(Y,Mg)Ox-inserted amorphous SiO₂/HfO₂ (inserted cations: 75% Y, 25% Mg)
functional: ML-DFT (r2SCAN)
remark: a learned potential made the glass; this method failed a lab check; the HfO2 is largely crystalline
ΔVth: -0.390 V

amorphous SiO2/HfO2 with an oxide layer of 50% Lu and 50% Mg
functional: ML-DFT (r2SCAN)
remark: a learned potential made the glass; this method failed a lab check; the HfO2 is largely crystalline
ΔVth: -0.292 V

amorphous SiO2/HfO2 with an oxide layer of W
functional: ML-DFT (r2SCAN)
remark: a learned potential made the glass; this method failed a lab check; the HfO2 is largely crystalline
ΔVth: -0.222 V

amorphous SiO2/HfO2 with an oxide layer of 50% Lu and 50% Sn
functional: ML-DFT (r2SCAN)
remark: a learned potential made the glass; this method failed a lab check; the HfO2 is largely crystalline
ΔVth: -0.131 V

(B,Ca)Ox-inserted amorphous SiO₂/HfO₂ (inserted cations: 75% B, 25% Ca)
functional: ML-DFT (r2SCAN)
remark: a learned potential made the glass; this method failed a lab check; the HfO2 is largely crystalline
ΔVth: -0.463 V

(Cs,Na)Ox-inserted amorphous SiO₂/HfO₂ (inserted cations: 75% Cs, 25% Na)
functional: ML-DFT (r2SCAN)
remark: a learned potential made the glass; this method failed a lab check; the HfO2 is largely crystalline
ΔVth: -2.174 V

(Ga,Sm)Ox-inserted amorphous SiO₂/HfO₂ (inserted cations: 75% Ga, 25% Sm)
functional: ML-DFT (r2SCAN)
remark: a learned potential made the glass; this method failed a lab check; the HfO2 is largely crystalline
ΔVth: -0.084 V

amorphous SiO2/HfO2 with an oxide layer of 75% Al and 25% Lu
functional: ML-DFT (r2SCAN)
remark: a learned potential made the glass; this method failed a lab check; the HfO2 is largely crystalline
ΔVth: 0.025 V

(Ca,W)Ox-inserted amorphous SiO₂/HfO₂ (inserted cations: 50% Ca, 50% W)
functional: ML-DFT (r2SCAN)
remark: a learned potential made the glass; this method failed a lab check; the HfO2 is largely crystalline
ΔVth: -0.493 V

(Rb,Ba)Ox-inserted amorphous SiO₂/HfO₂ (inserted cations: 75% Rb, 25% Ba)
functional: ML-DFT (r2SCAN)
remark: a learned potential made the glass; this method failed a lab check; the HfO2 is largely crystalline
ΔVth: -2.050 V

(Nd,Ti)Ox-inserted amorphous SiO₂/HfO₂ (inserted cations: 50% Nd, 50% Ti)
functional: ML-DFT (r2SCAN)
remark: a learned potential made the glass; this method failed a lab check; the HfO2 is largely crystalline
ΔVth: -0.301 V

amorphous SiO2/HfO2 with an oxide layer of Yb
functional: ML-DFT (r2SCAN)
remark: a learned potential made the glass; this method failed a lab check; the HfO2 is largely crystalline
ΔVth: -0.253 V

amorphous SiO₂–HfO₂ dielectric stack incorporating an interlayer of niobium oxide
functional: ML-DFT (r2SCAN)
remark: a learned potential made the glass; this method failed a lab check; the HfO2 is largely crystalline
ΔVth: -0.238 V

(Mo,Y)Ox-inserted amorphous SiO₂/HfO₂ (inserted cations: 75% Mo, 25% Y)
functional: ML-DFT (r2SCAN)
remark: a learned potential made the glass; this method failed a lab check; the HfO2 is largely crystalline
ΔVth: -0.256 V

(Al,La)Ox-inserted amorphous SiO₂/HfO₂ (inserted cations: 75% Al, 25% La)
functional: ML-DFT (r2SCAN)
remark: a learned potential made the glass; this method failed a lab check; the HfO2 is largely crystalline
ΔVth: -0.162 V

(Ag,Mg)Ox-inserted amorphous SiO₂/HfO₂ (inserted cations: 50% Ag, 50% Mg)
functional: ML-DFT (r2SCAN)
remark: a learned potential made the glass; this method failed a lab check; the HfO2 is largely crystalline
ΔVth: -0.789 V

(Ge,Ag)Ox-inserted amorphous SiO₂/HfO₂ (inserted cations: 75% Ge, 25% Ag)
functional: ML-DFT (r2SCAN)
remark: a learned potential made the glass; this method failed a lab check; the HfO2 is largely crystalline
ΔVth: -0.489 V

(Lu,Te)Ox-inserted amorphous SiO₂/HfO₂ (inserted cations: 75% Lu, 25% Te)
functional: ML-DFT (r2SCAN)
remark: a learned potential made the glass; this method failed a lab check; the HfO2 is largely crystalline
ΔVth: -0.321 V

(Ba,Nd)Ox-inserted amorphous SiO₂/HfO₂ (inserted cations: 75% Ba, 25% Nd)
functional: ML-DFT (r2SCAN)
remark: a learned potential made the glass; this method failed a lab check; the HfO2 is largely crystalline
ΔVth: -1.200 V

(Ti,La)Ox-inserted amorphous SiO₂/HfO₂ (inserted cations: 75% Ti, 25% La)
functional: ML-DFT (r2SCAN)
remark: a learned potential made the glass; this method failed a lab check; the HfO2 is largely crystalline
ΔVth: -0.219 V

amorphous SiO2/HfO2 with an oxide layer of Ce, at 10.9×10¹⁴ cations/cm²
functional: ML-DFT (r2SCAN)
remark: a learned potential made the glass; this method failed a lab check; the HfO2 is largely crystalline
ΔVth: -0.486 V

(Ta,Sr)Ox-inserted amorphous SiO₂/HfO₂ (inserted cations: 75% Ta, 25% Sr)
functional: ML-DFT (r2SCAN)
remark: a learned potential made the glass; this method failed a lab check; the HfO2 is largely crystalline
ΔVth: -0.440 V

amorphous SiO2/HfO2 with an oxide layer of 50% Ra and 50% Y, at 3.6×10¹⁴ cations/cm²
functional: ML-DFT (r2SCAN)
remark: a learned potential made the glass; this method failed a lab check; the HfO2 is largely crystalline
ΔVth: -0.802 V

(Nd,Dy)Ox-inserted amorphous SiO₂/HfO₂ (inserted cations: 50% Nd, 50% Dy)
functional: ML-DFT (r2SCAN)
remark: a learned potential made the glass; this method failed a lab check; the HfO2 is largely crystalline
ΔVth: -0.494 V

(Sn,Rb)Ox-inserted amorphous SiO₂/HfO₂ (inserted cations: 75% Sn, 25% Rb)
functional: ML-DFT (r2SCAN)
remark: a learned potential made the glass; this method failed a lab check; the HfO2 is largely crystalline
ΔVth: -0.588 V

(Sc,Mg)Ox-inserted amorphous SiO₂/HfO₂ (inserted cations: 75% Sc, 25% Mg)
functional: ML-DFT (r2SCAN)
remark: a learned potential made the glass; this method failed a lab check; the HfO2 is largely crystalline
ΔVth: -0.185 V

(Ho,Zr)Ox-inserted amorphous SiO₂/HfO₂ (inserted cations: 50% Ho, 50% Zr)
functional: ML-DFT (r2SCAN)
remark: a learned potential made the glass; this method failed a lab check; the HfO2 is largely crystalline
ΔVth: -0.209 V

amorphous SiO2/HfO2 with an oxide layer of 50% Tb and 50% Sr
functional: ML-DFT (r2SCAN)
remark: a learned potential made the glass; this method failed a lab check; the HfO2 is largely crystalline
ΔVth: -0.844 V

(Ce,Ti)Ox-inserted amorphous SiO₂/HfO₂ (inserted cations: 75% Ce, 25% Ti)
functional: ML-DFT (r2SCAN)
remark: a learned potential made the glass; this method failed a lab check; the HfO2 is largely crystalline
ΔVth: -0.449 V

(La,W)Ox-inserted amorphous SiO₂/HfO₂ (inserted cations: 50% La, 50% W)
functional: ML-DFT (r2SCAN)
remark: a learned potential made the glass; this method failed a lab check; the HfO2 is largely crystalline
ΔVth: -0.418 V

(Zr,Sr)Ox-inserted amorphous SiO₂/HfO₂ (inserted cations: 75% Zr, 25% Sr)
functional: ML-DFT (r2SCAN)
remark: a learned potential made the glass; this method failed a lab check; the HfO2 is largely crystalline
ΔVth: -0.417 V

(In,Pr)Ox-inserted amorphous SiO₂/HfO₂ (inserted cations: 50% In, 50% Pr)
functional: ML-DFT (r2SCAN)
remark: a learned potential made the glass; this method failed a lab check; the HfO2 is largely crystalline
ΔVth: -0.409 V